Machine-learning estimates, not calculations

crystal  symmetry  case  method  result
hafnon, HfSiO4  -  nearest-neighbour configuration of substitutional Nb on the Hf site and substitutional P on the Si site  ML-predicted HSE06  reaction energy gain for Nb_Hf(+1) + P_Si(+1) → Nb_Hf–P_Si(+2) -0.26 eV
Si-I  -  Li interstitial beside a P_Si substitution  ML-predicted HSE06  E_B (neutral) -0.01 eV
bixbyite In2O3  -  N_O substitution beside Be at an In site  surrogate HSE06  binding energy (Fermi level at the conduction band's bottom) -0.41 eV
bulk 2H-MoS2  -  vacancy of Mo next to interstitial Co  estimated HSE06  binding energy (positive if they attract) (between neutral defects) 2.22 eV
theta-Al2O3  -  vacancy of O next to interstitial Be  surrogate HSE06  neutral-state association energy 0.63 eV
bixbyite Y2O3  -  complex of Cl replacing an O atom and P on the O site  ML-estimated HSE06  binding energy (positive if they attract) (Cl_O(+1) + P_O(+3) → Cl_O–P_O(+4)) 0 eV
baddeleyite (ZrO2)  -  Ga on the O sublattice with F at a site normally held by O as its nearest neighbour  ML-estimated HSE06  stabilization energy of the pair in F_O(+1) + Ga_O(+3) → F_O–Ga_O(+4) -0.19 eV
HfZrO4  Pc  nearest-neighbour configuration of C at a site normally held by O and an extra Be atom between lattice sites, an ordered alloy  ML-HSE06  binding energy evaluated at mid-gap 0.81 eV
wurtzite GaN  -  Sn_Ga-Ta_Ga pair  ML-HSE06  pair binding energy for a Fermi level at the conduction band's bottom 0.15 eV
4H-SiC  P63mc  B_C-N_i complex  surrogate HSE06  charge-conserving binding energy for B_C(0) + N_i(+2) → B_C–N_i(+2) 3.44 eV
h-BN  -  substitutional Fe on the B site and the N monovacancy side by side  surrogate HSE06  charge-neutral pair binding energy 4.53 eV
zinc-blende ZnS  F-43m  Ta on Zn's site next to interstitial Be  ML-HSE06  binding energy in the neutral charge state 0.7 eV
bixbyite Sc2O3  -  substitutional Cl on the O site as a nearest neighbour of the Al_Sc substitutional defect  ML-predicted HSE06  binding energy (positive if they attract) (Al_Sc(+1) + Cl_O(+2) → Al_Sc–Cl_O(+3)) 0.9 eV
polar orthorhombic HfO2  Pca21  carbon replacing an oxygen atom paired with calcium at a hafnium site  estimated HSE06  complex binding energy for total charge +4 2.99 eV
cubic InP  F-43m  single In atom replacing P next to Be substituting for In  ML-HSE06  Fermi-level-dependent binding energy at the conduction band's bottom 0.12 eV
zinc-blende AlAs  -  nearest-neighbor pair of substitutional La on the Al sublattice and substitutional Be on the Al sublattice  surrogate HSE06  binding energy (positive if they attract) (Be_Al(-1) + La_Al(0) + h⁺ → Be_Al–La_Al(0)) 0.31 eV